Predictions of a model fitted to DFT for real and hypothetical materials (not first-principles results):

amorphous SiO$_2$/HfO$_2$ stack with a layer of tellurium oxide at a cation areal density of 10.9×10¹⁴ cm⁻²
functional: ML-DFT-r2SCAN
remark: a learned potential made the glass; this method failed a lab check; the HfO2 is largely crystalline
change in threshold voltage: -0.913 V

amorphous SiO$_2$/HfO$_2$ stack with a layer of germanium oxide at a cation areal density of 3.6×10¹⁴ cm⁻²
functional: ML-DFT-r2SCAN
remark: a learned potential made the glass; this method failed a lab check; the HfO2 is largely crystalline
change in threshold voltage: -0.060 V

amorphous SiO2/HfO2 with an oxide layer of Th, at 10.9×10¹⁴ cations/cm²
functional: ML-DFT-r2SCAN
remark: a learned potential made the glass; this method failed a lab check; the HfO2 is largely crystalline
change in threshold voltage: -0.413 V

amorphous SiO$_2$/HfO$_2$ interface modified by an oxide layer of 50 at.% Al and 50 at.% Ge on a cation basis
functional: ML-DFT-r2SCAN
remark: a learned potential made the glass; this method failed a lab check; the HfO2 is largely crystalline
change in threshold voltage: 0.121 V

amorphous SiO2/HfO2 with an oxide layer of 75% Ti and 25% Sc
functional: ML-DFT-r2SCAN
remark: a learned potential made the glass; this method failed a lab check; the HfO2 is largely crystalline
change in threshold voltage: -0.066 V

amorphous SiO$_2$/HfO$_2$ interface modified by an oxide layer of 75 at.% Ag and 25 at.% Lu on a cation basis
functional: ML-DFT-r2SCAN
remark: a learned potential made the glass; this method failed a lab check; the HfO2 is largely crystalline
change in threshold voltage: -0.870 V

amorphous SiO$_2$/HfO$_2$ interface modified by an oxide layer of 75 at.% Eu and 25 at.% Po on a cation basis
functional: ML-DFT-r2SCAN
remark: a learned potential made the glass; this method failed a lab check; the HfO2 is largely crystalline
change in threshold voltage: -0.708 V

amorphous SiO$_2$/HfO$_2$ interface modified by an oxide layer of 50 at.% Dy and 50 at.% Sn on a cation basis
functional: ML-DFT-r2SCAN
remark: a learned potential made the glass; this method failed a lab check; the HfO2 is largely crystalline
change in threshold voltage: -0.201 V

amorphous SiO$_2$/HfO$_2$ interface modified by an oxide layer of 75 at.% Cs and 25 at.% La on a cation basis
functional: ML-DFT-r2SCAN
remark: a learned potential made the glass; this method failed a lab check; the HfO2 is largely crystalline
change in threshold voltage: -1.866 V

amorphous SiO$_2$/HfO$_2$ interface modified by an oxide layer of 75 at.% La and 25 at.% Ag on a cation basis
functional: ML-DFT-r2SCAN
remark: a learned potential made the glass; this method failed a lab check; the HfO2 is largely crystalline
change in threshold voltage: -0.815 V

amorphous SiO$_2$/HfO$_2$ interface modified by an oxide layer of 50 at.% Nb and 50 at.% W on a cation basis
functional: ML-DFT-r2SCAN
remark: a learned potential made the glass; this method failed a lab check; the HfO2 is largely crystalline
change in threshold voltage: -0.215 V

amorphous SiO$_2$/HfO$_2$ interface modified by an oxide layer of 50 at.% Al and 50 at.% Sc on a cation basis
functional: ML-DFT-r2SCAN
remark: a learned potential made the glass; this method failed a lab check; the HfO2 is largely crystalline
change in threshold voltage: -0.018 V

amorphous SiO$_2$/HfO$_2$ interface modified by an oxide layer of 50 at.% Ga and 50 at.% Sm on a cation basis
functional: ML-DFT-r2SCAN
remark: a learned potential made the glass; this method failed a lab check; the HfO2 is largely crystalline
change in threshold voltage: -0.249 V

amorphous SiO2/HfO2 with an oxide layer of 75% Sc and 25% P
functional: ML-DFT-r2SCAN
remark: a learned potential made the glass; this method failed a lab check; the HfO2 is largely crystalline
change in threshold voltage: -0.200 V

amorphous SiO$_2$/HfO$_2$ interface modified by an oxide layer of 75 at.% Rb and 25 at.% In on a cation basis
functional: ML-DFT-r2SCAN
remark: a learned potential made the glass; this method failed a lab check; the HfO2 is largely crystalline
change in threshold voltage: -1.706 V

amorphous SiO2/HfO2 with an oxide layer of 75% B and 25% Te
functional: ML-DFT-r2SCAN
remark: a learned potential made the glass; this method failed a lab check; the HfO2 is largely crystalline
change in threshold voltage: -0.567 V

amorphous SiO$_2$/HfO$_2$ interface modified by an oxide layer of 75 at.% Zr and 25 at.% Bi on a cation basis
functional: ML-DFT-r2SCAN
remark: a learned potential made the glass; this method failed a lab check; the HfO2 is largely crystalline
change in threshold voltage: -0.282 V

amorphous SiO2/HfO2 with an oxide layer of 75% V and 25% C
functional: ML-DFT-r2SCAN
remark: a learned potential made the glass; this method failed a lab check; the HfO2 is largely crystalline
change in threshold voltage: -0.279 V

amorphous SiO$_2$/HfO$_2$ interface modified by an oxide layer of 50 at.% Nd and 50 at.% Yb on a cation basis
functional: ML-DFT-r2SCAN
remark: a learned potential made the glass; this method failed a lab check; the HfO2 is largely crystalline
change in threshold voltage: -0.430 V

amorphous SiO$_2$/HfO$_2$ interface modified by an oxide layer of 75 at.% Sr and 25 at.% Ga on a cation basis
functional: ML-DFT-r2SCAN
remark: a learned potential made the glass; this method failed a lab check; the HfO2 is largely crystalline
change in threshold voltage: -0.889 V

amorphous SiO$_2$/HfO$_2$ interface modified by an oxide layer of 75 at.% Al and 25 at.% Sc on a cation basis
functional: ML-DFT-r2SCAN
remark: a learned potential made the glass; this method failed a lab check; the HfO2 is largely crystalline
change in threshold voltage: 0.070 V

amorphous SiO2/HfO2 with an oxide layer of 75% Cs and 25% Rb
functional: ML-DFT-r2SCAN
remark: a learned potential made the glass; this method failed a lab check; the HfO2 is largely crystalline
change in threshold voltage: -2.193 V

amorphous SiO$_2$/HfO$_2$ interface with 10.9×10¹⁴ cations per cm² (50% Ga, 50% Nb) added as an oxide layer
functional: ML-DFT-r2SCAN
remark: a learned potential made the glass; this method failed a lab check; the HfO2 is largely crystalline
change in threshold voltage: 0.001 V

amorphous SiO2/HfO2 with an oxide layer of 75% Y and 25% Tc
functional: ML-DFT-r2SCAN
remark: a learned potential made the glass; this method failed a lab check; the HfO2 is largely crystalline
change in threshold voltage: -0.362 V

amorphous SiO$_2$/HfO$_2$ interface modified by an oxide layer of 75 at.% Ga and 25 at.% Ba on a cation basis
functional: ML-DFT-r2SCAN
remark: a learned potential made the glass; this method failed a lab check; the HfO2 is largely crystalline
change in threshold voltage: -0.409 V

amorphous SiO$_2$/HfO$_2$ interface modified by an oxide layer of 75 at.% La and 25 at.% Hg on a cation basis
functional: ML-DFT-r2SCAN
remark: a learned potential made the glass; this method failed a lab check; the HfO2 is largely crystalline
change in threshold voltage: -0.783 V

amorphous SiO$_2$/HfO$_2$ interface modified by an oxide layer of 75 at.% Na and 25 at.% Sr on a cation basis
functional: ML-DFT-r2SCAN
remark: a learned potential made the glass; this method failed a lab check; the HfO2 is largely crystalline
change in threshold voltage: -1.528 V

amorphous SiO2/HfO2 with an oxide layer of 75% Ra and 25% Mo
functional: ML-DFT-r2SCAN
remark: a learned potential made the glass; this method failed a lab check; the HfO2 is largely crystalline
change in threshold voltage: -1.029 V

amorphous SiO$_2$/HfO$_2$ interface modified by an oxide layer of 75 at.% Yb and 25 at.% Dy on a cation basis
functional: ML-DFT-r2SCAN
remark: a learned potential made the glass; this method failed a lab check; the HfO2 is largely crystalline
change in threshold voltage: -0.300 V

SiO$_2$/HfO$_2$ (amorphous, dipole layer: Pb oxide)
functional: ML-DFT-r2SCAN
remark: a learned potential made the glass; this method failed a lab check; the HfO2 is largely crystalline
change in threshold voltage: -0.914 V

amorphous SiO$_2$/HfO$_2$ interface modified by an oxide layer of 75 at.% Y and 25 at.% Ge on a cation basis
functional: ML-DFT-r2SCAN
remark: a learned potential made the glass; this method failed a lab check; the HfO2 is largely crystalline
change in threshold voltage: -0.306 V

amorphous SiO$_2$/HfO$_2$ interface modified by an oxide layer of 75 at.% Mg and 25 at.% Gd on a cation basis
functional: ML-DFT-r2SCAN
remark: a learned potential made the glass; this method failed a lab check; the HfO2 is largely crystalline
change in threshold voltage: -0.375 V